Estimated by a model fitted to DFT

Q: What does ML-estimated HSE06 give for one Ca atom in place of a host Hf atom with an interstitial Na atom as its nearest neighbour in o-HfO2 (Pca21) (remark: shallow levels aren't counted)?
A: The +1/-1 thermodynamic level (from VBM) is 0.99 eV.